Calculated results with some random noise added

| Formula | Symmetry | Case | Functional | Result |
|---|---|---|---|---|
| AlN (aluminum nitride) | - | (Li_Al + Mg_Al) complex | approximate DFT-HSE06 | binding energy of the complex (> 0 is attractive) for Li_Al⁰ + Mg_Al⁻ ⇌ (Li_Al-Mg_Al)⁻ 0.44 eV |
| zircon-type ZrSiO4 | - | (La_Zr + V_O) complex | approximate DFT-HSE06 | binding energy of the complex (> 0 is attractive) for Fermi level at the host's own trapped electron's level -0.46 eV |
| 4H-silicon carbide | - | (C_Si + Ti_Si) complex | approximate DFT-HSE06 | binding energy of the complex (> 0 is attractive) for Fermi level at the valence band maximum -0.04 eV |
| α-Al2O3 | R-3c | C on O's site next to N on O's site | approximate DFT-HSE06 | binding energy of the complex (> 0 is attractive) for C_O⁻ + N_O⁻ ⇌ (C_O-N_O)²⁻ -0.3 eV |
| beta-Ga2O3 | C2/m | Al on Ga's site next to Sn on Ga's site | approximate DFT-HSE06 | binding energy of the complex (> 0 is attractive) for Fermi level in the middle of the gap -0.14 eV |
| monoclinic ZrO2 | P21/c | Ga on Zr's site next to Nb on Zr's site | approximate DFT-HSE06 | binding energy of the complex (> 0 is attractive) for Ga_Zr⁰ + Nb_Zr⁺ ⇌ (Ga_Zr-Nb_Zr)⁺ 0.09 eV |
| monoclinic HfO2 | P21/c | Ba on Hf's site next to C on O's site | approximate DFT-HSE06 | binding energy of the complex (> 0 is attractive) for Ba_Hf²⁻ + C_O⁴⁺ ⇌ (Ba_Hf-C_O)²⁺ 3.51 eV |
| Si (silicon) | - | (Sn_Si + F_i) complex | approximate DFT-HSE06 | binding energy of the complex (> 0 is attractive) for Fermi level in the middle of the gap -0.58 eV |